Machine-learning estimates, not calculations

Crystal, Space group, System, Method, Result
monoclinic HfO2, -, Al on Hf's site next to interstitial Cr, surrogate HSE06, binding energy (positive if they attract) (Al_Hf(-1) + Cr_i(0) → Al_Hf–Cr_i(-1)) 0.73 eV
zinc-blende GaAs, -, Zr on Ga's site next to interstitial Co, ML-estimated HSE06, binding energy for E_F pinned at the conduction band's bottom 0.04 eV
α-quartz SiO2, P3221, Na_Si-H_i pair, ML-predicted HSE06, energy gain upon Na_Si(0) + H_i(+1) → Na_Si–H_i(+1) 2.29 eV
monoclinic ZrO2, -, C on O's site next to In on Zr's site, ML-predicted HSE06, fixed-charge binding energy (q = +1) 1.04 eV
hexagonal La2O3, -, Lu on La's site next to Sr on La's site, surrogate HSE06, binding energy (positive if they attract) (Lu_La(0) + Sr_La(-1) → Lu_La–Sr_La(-1)) 0.09 eV
bulk 2H-MoS2, -, B on Mo's site next to a vacancy of Mo, surrogate HSE06, fixed-charge binding energy for B_Mo(-2) + v_Mo(-1) → B_Mo–v_Mo(-3) 0.65 eV
α-Al2O3, -, one C atom in an interstitial position as a nearest neighbour of a single Ni interstitial, surrogate HSE06, pair binding energy for a Fermi level at the valence band's top -3.48 eV
cubic BAs, -, Si on B's site next to interstitial Cl, ML-estimated HSE06, reaction energy gain for Si_B(+1) + Cl_i(0) → Si_B–Cl_i(+1) 0.17 eV